Surrogate-model predictions

When Ti$_{2}$GaC(0001) (P6$_{3}$/mmc) on top of MgF$_{2}$(101) (P4$_{2}$/mnm) is calculated with ML-estimated r2SCAN+rVV10 (remark: this method failed a lab check: work of separation), the work of separation is 1.5 J/m2.
When Ti$_{3}$Al(0001) (P6$_{3}$/mmc) on top of HoHg(110) (Pm$\bar{3}$m) is calculated with ML-estimated r2SCAN+rVV10, the work of separation is 2.81 J/m2.